Estimates only: a machine-learned model predicted what each named method would give, and no value below is a calculation or measurement. Some random noise has been added.

Note on a single Al adatom in the first coordination shell of the F_S substitutional defect in monolayer MoS2: pair binding strength (energy by which the neutral pair lies below its separate neutral constituents) with ML-HSE06 is 2.7 eV.
The predicted association energy (energy released on pairing, with all species neutral) for a single Zr interstitial and Li on the Ti sublattice side by side in anatase TiO2, using ML-HSE06, is 6.85 eV.
If you need the interstitial trapping energy (energy before capture minus energy after, neutral charge states throughout) for Sc at an interstitial site trapped by a single BeV defect in Si, ML-HSE06 gives about 4.2 eV.
Method: ML-r2SCAN+rVV10; property: work of separation (relaxed separated slabs minus the joined interface, per unit area, with the impurity on its preferred side); structure: Pt-ended delafossite-type PtCoO2(0001) coated with Ir(111), with B at 4.2 atoms per nm² at the boundary (remark: this method has passed no lab check, and failed one on pairs that react); value: 5.4 J/m2.
The ML-r2SCAN+rVV10 data give the film-substrate work of separation (including relaxation, with the impurity remaining on the surface where it is more stable) for the Ce(001)/Zr-ended ZrB2(0001) (aluminium diboride structure) stack with 4.8 atoms of N per square nanometre between the layers (remark: this method has passed no lab check, and failed one on pairs that react) as about 3.16 J/m2.
If you need the overall cluster binding energy (all species neutral, positive when more stable than the fully separated parts) for the Mg2N2V cluster in silicon, ML-HSE06 gives 7.4 eV.
The ML-r2SCAN prediction for the segregation energy (best interface site versus semiconductor bulk, negative values favour pile-up) of Sc at an interstitial site at the SiGe(001) face beneath a layer of NbSi2 (remark: an idealized interface) is -2.1 eV.
For the first-neighbour pair formed by one Fe atom in an interstitial position and substitutional Mg on the Si site in Si, ML-HSE06 gives the binding energy (neutral pair relative to its separate neutral parts, positive if bound) as about 1.7 eV.
In ML-HSE06, the binding energy (separated minus paired, all defects neutral) associated with an interstitial B atom next to an interstitial Mo atom in anatase TiO2 is -0.1 eV.
According to ML-HSE06, the binding energy of the added interstitial for the defect in Ge made by adding interstitial H to a vacant site bordered by four Si in substitutional positions (remark: all defects neutral) equals 1.9 eV.
Property: relaxed film-substrate work of separation; system: the Bi(0001)/Sc-ended aluminium diboride-type ScB2(0001) junction incorporating 7.2 atoms of P per square nanometre (remark: this method has passed no lab check, and failed one on pairs that react); ML-r2SCAN+rVV10 value: 0.6 J/m2.
For a system consisting of a pair of adjacent defects in GaN (P63mc) comprising one P atom in place of a host N atom and the Ta-on-Ga substitution, the ML-HSE06 neutral-pair binding energy (positive when the pair is more stable than its separate neutral parts) is 0.2 eV.
The ML-HSE06 number for the pairwise binding energy of SiGe, ordered as zinc blende (the real alloy is random) containing the Sc_i defect and Pt on the Si sublattice as nearest neighbours (remark: all defects neutral) is 1.9 eV.
This section concerns the first-neighbour pair formed by an interstitial Pd atom and B substituting for Si in SiGe (F-43m) (remark: all defects neutral), whose defect-defect binding energy in ML-HSE06 is 1.4 eV.
Method: ML-HSE06; property: neutral complex binding energy; structure: a pair of adjacent defects in InGaAs2 comprising the In monovacancy and the Cu-on-In substitution; value: about 0.29 eV.
Note on an interface holding a sheet density of 1.4e15 S atoms per cm² between Pt(111) and Al2O3(11-20) (corundum structure) (remark: not checked against measurements): relaxed adhesion energy (work per area to split the interface, minimized over which surface keeps the impurity) with ML-r2SCAN is about 0.17 J/m2.
Our ML-r2SCAN estimate of the best-site segregation energy for an extra vanadium atom between lattice sites at the Si(110) face beneath a layer of Au2Ga (relaxed from COD 1510410) (remark: an idealized interface) is -1.1 eV.
